Formula; Theory; Remark; E_c − E_F at the interface [eV]
YIn₃ contact to BAs (001); ML-r²SCAN with HSE06 band edges; this method failed a lab check; 1.1
Hf₂Ni contact to CdS (101̄0); ML-r²SCAN with HSE06 band edges; this method failed a lab check; 0.0
Cr₃Si contact to GaSb (100); ML-r²SCAN with HSE06 band edges; this method failed a lab check; 0.4
ScIr₂ contact to AlGaN₂ (0001̄); ML-r²SCAN with HSE06 band edges; this method failed a lab check; 0.8